Surrogate-model predictions for materials that may not exist (not simulated directly)

ML-HSEsol run on orthorhombic Al1 As3 Cd1 Ti1 (space group C222₁, No. 20) (remark: without LO-TO splitting) finished: highest-frequency Γ mode without LO–TO splitting = 380 1/cm
ML-DFT (r2SCAN) run on rhombohedral gadolinium oxide fluoride (remark: without LO-TO splitting) finished: highest-frequency Γ mode without LO–TO splitting = 479 1/cm